Estimates, from a fitted model

For each compound: ML-estimated transverse sound velocity [mm/μs]; ML-estimated formation enthalpy [eV/at.]; ML-estimated Debye temperature [K]
Sr0.42Fe4Sb10.55Sn1.45 | 2.58 -0.14 290
La2Ga2In2O9 | 2.98 -2.67 410
Na0.94Ca0.032Al0.968Mg0.06Si2O6 | 5.1 -3.17 770
Cu3Pr2(SiO4)3 | 3.12 -2.67 450
CuCdBiSe3 | 1.61 -0.42 180
Be2CO4 | 4.78 -2.44 730
Ca3P2(GeO4)3 | 3.19 -2.64 450
Sn2CS | 2.11 -0.03 220
BaOs1.75Mo0.25As2 | 2.17 -0.47 240
K3Mg20Al14 | 3.37 -0.06 390
Ba3CrSe5 | 1.92 -1.74 190
NdInSb2 | 1.96 -0.75 220
Eu4Zn3SiSb6 | 1.96 -0.77 200
Y2Sc12P7 | 3.79 -1.23 430
CaZr2SbBi | 2.33 -0.85 230
ErGeMo | 2.67 -0.60 300